Surrogate-model predictions:

When B22O12Cl2 (P2_1/c) is calculated with ML-HSE06 hybrid DFT, the estimated band gap E_g is 3.0 eV.

We ran ML-HSE06 with spin–orbit coupling on the SiGe (Ge content 75%)/In0.25Al0.75As0.1875P0.8125 interface, coherently strained to (001)-oriented Si (remark: this method failed a lab check) and found that its valence band offset (Si0.25Ge0.75 relative to In0.25Al0.75As0.1875P0.8125) is 1.1 eV.

We ran ML-r2SCAN meta-GGA on LaMnFeIr (P3m1) and found that its shear modulus is 32 GPa.

We ran ML-r2SCAN meta-GGA on CaAl2 in contact with InGaAs2(001) and found that its interfacial energy per unit area (γ_int) is -0.4 J m-2.

We ran ML-r2SCAN meta-GGA on Y3IrSi3 (C2/m) and found that its estimated band gap E_g is 0.0 eV.

When In3AlSb4(001) surface (I-42m) (from the bulk band edges) is calculated with ML-r2SCAN+rVV10, the valence band maximum below the vacuum level is 4.6 eV.

We ran ML-r2SCAN+U on CaZn3Fe8O16 (I-42d) and found that its estimated band gap E_g is 1.9 eV.

We ran ML-r2SCAN meta-GGA on La3ZrAsPt3 (Pmm2) and found that its shear modulus is 26 GPa.

We ran ML-r2SCAN+rVV10 on a dilute Cu solute in Sb (R-3m) and found that its solution energy relative to the elemental solute is 1.1 eV.

When Te–Ti–Nb–O glass (20 at.% Te, 6.1 at.% Ti, 6.1 at.% Nb and 67.7 at.% O) is calculated with ML-r2SCAN+rVV10 (remark: a learned potential made the glass), the Young's modulus (Y) is 58 GPa.

We ran ML-HSE06 hybrid DFT on S replacing N in Ag3NSeO3 (R3c) (remark: further charges may be stable) and found that its transition level ε(+1/0) measured from the VBM is 1.1 eV.

When a film of cubic ScNiSb(100) on cubic GaSb(110) is calculated with ML-r2SCAN+rVV10 with HSE06 band edges, the valence band offset (ScNiSb relative to GaSb) is 0.3 eV.

When P63/mmc Zr(0001) on Fm-3m NaCl(100) is calculated with ML-r2SCAN+rVV10 with HSE06 band edges (remark: this method failed a lab check), the n-type barrier height is 1.3 eV.

When Cs2Cu3SiGeBrO6 (P-3m1) is calculated with ML-r2SCAN meta-GGA (remark: without LO-TO splitting), the highest phonon wavenumber at q = 0 (without LO–TO splitting) is 991 cm-1.

When SrCuBS4 (I4/mcm) (temperature: 300) is calculated with ML-r2SCAN+rVV10, the isotopically pure average lattice thermal conductivity at 300 K (r2SCAN, BTE) is 2.4 W m-1 K-1.

We ran ML-r2SCAN+rVV10 on GeSbSe glass (atomic ratio Ge:Sb:Se = 29:22:49) (remark: a learned potential made the glass) and found that its formation energy per atom (E_form) is -0.1 eV atom⁻¹.